Approximate values: calculated results with some random noise added.

The approximate HSE number for the migration energy barrier along the [1 0 0] direction of Pdᵢ migration in ordered ferroelectric Hf₀.₅Zr₀.₅O₂ (+2 charge state) is about 2.56 eV.
The approximate r²SCAN result for the single-vacancy formation energy of vacancy-assisted diffusion of substitutional tin on nickel sites in fcc nickel is 1.57 eV.
Approximate r²SCAN | vacancy-assisted diffusion of substitutional platinum on titanium sites in C54 titanium disilicide | upper bound on the 3D migration barrier | 4.6 eV
For a ScPd₃(111)/PdCoO₂(0001) junction, the work of separation W_sep at the approximate r2SCAN+rVV10 level of theory is about 4.4 J m⁻².
Question: For a Σ5(310) grain boundary in Mo with C at interstitial site 1, O at interstitial site 2 and substitutional C at the tight site, what is the mean segregation energy ΔE_seg per point defect in approximate r²SCAN? Answer: about -2.05 eV.
In the approximate r²SCAN description of Mg on Ti's site next to Y on Ti's site in anatase TiO2 (I41/amd) (remark: the host may rearrange around Mg_Ti–Y_Ti(+1); a lower state of Mg_Ti–Y_Ti(+1) may be missing; the host may rearrange around Mg_Ti–Y_Ti(0)), the E(+/0) - E_VBM is about -0.23 eV.
Density functional theory with approximate HSE puts the metastable E(2-/3-) - E_VBM for arsenic at the silicon position complexed with magnesium at the silicon position (As_Si–Mg_Si) in quartz (silica) (P3₂21) (remark: As_Si–Mg_Si(-3) has rearranged away from the named sites; the host may rearrange around As_Si–Mg_Si(-3); As_Si–Mg_Si(-3) may not be converged) at about 6.7 eV.
Entry for sulfur at the phosphorus position complexed with the hydrogen interstitial (S_P–Hᵢ) in 3C-gallium phosphide: approximate HSE pair binding energy (neutral pair from neutral constituents, energy released on pairing) = 2.25 eV.
Estimated E(+/0) - E_VBM for an oxygen-site vacancy (V_O) in rutile titanium dioxide (remark: sensitive to the host's soft mode) (approximate HSE): 3.23 eV.
Question: For a film of PbSe(100) on Y₂Ge₂O₇(001), what is the ΔE_v (PbSe relative to Y₂Ge₂O₇) in approximate r2SCAN+rVV10 with HSE06 band edges? Answer: about 4.07 eV.
Our approximate r2SCAN+rVV10 with HSE06 band edges estimate of the ΔE_v (InSe relative to MoSTe) for MoSTe on InSe (remark: this method failed a lab check: barrier for holes) is -1.42 eV.
If you need the 3D migration barrier for Fᵢ migration in diamond-cubic silicon (-1 charge state), approximate HSE gives 0.7 eV.
Approximate r²SCAN energy change on moving the impurity from bulk silicon to the interface for substitutional Te on Ge or Si sites at the Ge/Si(001) interface (0.84×10¹⁴ per cm²): about 0.08 eV.
Our approximate HSE estimate of the pair binding energy ((Ge_Al–V_O)••• from Ge_Al• + V_O••, energy released on pairing) for germanium at the aluminum position complexed with an oxygen-site vacancy (Ge_Al–V_O) in corundum (alumina) (remark: Ge_Al–v_O can rearrange into a lower defect) is -0.81 eV.
